Properties predicted by machine learning for materials that may not exist (not calculations).

B7H6AuCl3N2 (Cc); ML-r²SCAN+rVV10 shifted to the HSE06 gap; refractive index at long wavelengths: 1.9